Output of a DFT surrogate for known or invented materials

With ML-r2SCAN+rVV10, we obtain for LiAgHg2Br6 (R-3) a vib. free energy (100 K) of 4.9 meV/atom.
With ML-r²SCAN, we obtain for AuV2O4 (Imm2, #44) a vib. free energy (100 K) of 67.1 meV/atom.
With ML-r²SCAN, we obtain for SrWN3 (C222, #21) a vib. free energy (100 K) of 67.2 meV/atom.
With ML-r²SCAN, we obtain for La2CaO6 (P42/mnm, #136) a vib. free energy (100 K) of 48.7 meV/atom.
Calculations on MgSb2Se4 (C2/m, #12) with ML-r2SCAN+rVV10 yield a vib. free energy (100 K) of 17.6 meV/atom.
Calculations on Ba3SrMg4 (P4/mmm, #123) with ML-r²SCAN yield a vib. free energy (100 K) of 9.1 meV/atom.
With ML-r²SCAN, we obtain for Sr3Mn3Al2Si3 (Cmmm, #65) a vib. free energy (100 K) of 31.5 meV/atom.
Calculations on TiSi (Pnma) with ML-r²SCAN yield a vib. free energy (100 K) of 54.2 meV/atom.
With ML-r²SCAN, we obtain for CaMo2GaF8 (P2/m) a vib. free energy (100 K) of 42.8 meV/atom.
With ML-r²SCAN, we obtain for Sr9Sn3N2 (P63/m, #176) a vib. free energy (100 K) of 16.1 meV/atom.
Calculations on Bi2SnS4 (C2/m, #12) with ML-r²SCAN yield a vib. free energy (100 K) of 18.1 meV/atom.
Calculations on BaY3SF9 (R32, #155) with ML-r²SCAN yield a vib. free energy (100 K) of 42.0 meV/atom.
Calculations on Rb4Be3(PO4)3Cl (P-43n, #218) with ML-r²SCAN yield a vib. free energy (100 K) of 84.2 meV/atom.
Calculations on Sm2Ni(SeO4)2(ThO3)2 (P-1, #2) with ML-r²SCAN yield a vib. free energy (100 K) of 65.1 meV/atom.
With ML-r²SCAN, we obtain for Ba2Zn2O2TeS (P3m1, #156) a vib. free energy (100 K) of 29.1 meV/atom.
Calculations on BaCaSiO4 (Pnma) with ML-r2SCAN+U yield a vib. free energy (100 K) of 68.7 meV/atom.
Calculations on Hg8TeSe7 (F-43m, #216) with ML-r²SCAN yield a vib. free energy (100 K) of 3.3 meV/atom.
With ML-r²SCAN, we obtain for Sc4Ni2Hg5 (P2/m, #10) a vib. free energy (100 K) of 14.9 meV/atom.
Calculations on In7GeIrTe8 (F-43m) with ML-r²SCAN yield a vib. free energy (100 K) of 11.1 meV/atom.
Calculations on BaCo(SeO3)2 (C2/c, #15) with ML-r²SCAN yield a vib. free energy (100 K) of 57.0 meV/atom.
Calculations on Hg3In2Te6 (R3, #146) with ML-r2SCAN+rVV10 yield a vib. free energy (100 K) of 3.8 meV/atom.
With ML-r2SCAN+U, we obtain for K2SnF5 (Pnma, #62) a vib. free energy (100 K) of 33.5 meV/atom.
With ML-r2SCAN+rVV10, we obtain for Re2C (P-1, #2) a vib. free energy (100 K) of 58.0 meV/atom.
With ML-r2SCAN+U, we obtain for Mg4Cr5GaO17 (P21, #4) a vib. free energy (100 K) of 75.4 meV/atom.